{"formula": "La2Ge10Ir3Rh", "sg": "Cm", "xc": "ML-r²SCAN", "ω_p [eV]": 2.65}
{"formula": "Y5Nb18V12Sn20Ge10", "sg": "C2/m", "xc": "ML-r²SCAN", "ω_p [eV]": 1.63}
{"formula": "CaIn4", "sg": "C2/m", "xc": "ML-r²SCAN", "ω_p [eV]": 4.31}
{"formula": "Pu3Pd4", "sg": "R-3", "xc": "ML-r²SCAN", "ω_p [eV]": 2.05}
{"formula": "Sc2Ni2Y", "sg": "Immm", "xc": "ML-r²SCAN", "ω_p [eV]": 3.26}
{"formula": "Ag7SF6", "sg": "R-3m", "xc": "ML-r²SCAN", "ω_p [eV]": 1.68}
{"formula": "Y2Ir2Ge2N", "sg": "C2/m", "xc": "ML-r²SCAN", "ω_p [eV]": 3.34}
{"formula": "LaNi2Si", "sg": "P6222", "xc": "ML-r²SCAN", "ω_p [eV]": 2.73}
{"formula": "Y6Mg23Ge", "sg": "Fm-3m", "xc": "ML-r²SCAN", "ω_p [eV]": 2.30}
{"formula": "Al4Ge3", "sg": "P2/m", "xc": "ML-r²SCAN", "ω_p [eV]": 3.25}
{"formula": "RhPtCuZn", "sg": "P2/m", "xc": "ML-r²SCAN", "ω_p [eV]": 5.61}
{"formula": "YCo4Ga", "sg": "P6/mmm", "xc": "ML-r²SCAN", "ω_p [eV]": 4.18}